In$_3$AsS$_2$ (P-3m1), V$_{S}$ migration, path: the easiest; ML-r2SCAN on a learned potential's paths; diffusion energy barrier 1.46 eV
K$_3$C (R-3c); ML-r²SCAN; G 3.63 GPa
non-crystalline (TeO$_2$)$_{0.63}$(BaO)$_{0.37}$; ML-r2SCAN+rVV10 (remark: a learned potential made the glass); mass per unit volume 5.29 g/cc
Pb$_5$ThHf$_4$O$_{15}$ (R3c); ML-r²SCAN; ε$_∞$ 5.40
Ni$_3$Sb$_4$O$_6$F$_6$ (I-43m), (100) face, from the bulk band edges; ML-HSE06; E$_{vac}$ − E$_{VBM}$ 7.61 eV
ErLaZnAl (F-43m); ML-r²SCAN (remark: 4f levels left out); predicted band gap 0.00 eV
non-crystalline (SiO$_2$)$_{0.684}$(Al$_2$O$_3$)$_{0.257}$(Y$_2$O$_3$)$_{0.059}$; ML-r²SCAN (remark: a learned potential made the glass); formation energy E$_f$ -3.06 eV/atom
Sc$_3$In$_5$O$_{12}$ (Ia-3d); ML-r2SCAN, averaged at 300 K, over all directions; ⟨m$_h$*⟩ 4.2 mₑ